Machine-learning estimates (not calculations).

Within ML-DFT-r2SCAN, the trigonal AlPbNaF6(10-10) surface (space group P-31c, No. 163) (from the bulk band edges) is found to have an ionisation energy of 7.21 eV.
Within ML-r²SCAN+rVV10, TlCdO2Br (space group P1) is found to have a conduction-band effective mass of 0.224 mₑ.
the hexagonal LaN(11-20) surface (space group P6_3mc, No. 186) was studied in ML-r²SCAN+rVV10, where its ionisation energy equals 2.40 eV.
Within ML-DFT-HSE06, the tetragonal Zn8Al4Ge3S20(100) surface (space group I-42m, No. 121) (from the bulk band edges) is found to have an ionisation energy of 7.20 eV.